Predictions of a model fitted to DFT for known or invented materials:

[ML-r²SCAN+rVV10] tetragonal ZrS (001) on top of hexagonal WS₂ (0001) (remark: this method failed a lab check): ideal work of separation (W_sep) = 0.42 J/m²
[ML-r²SCAN+rVV10] tetragonal CsAuCl₃ (001) on top of body-centered cubic Mo (110) (remark: this method failed a lab check): ideal work of separation (W_sep) = 1.58 J/m²